These calculated values have been blurred a little, so none is exact

With approximate HSE06, we obtain for an Y(Hf)-W(Hf) pair in m-hafnium oxide an E(+1/0) - E_VBM of 3.11 eV.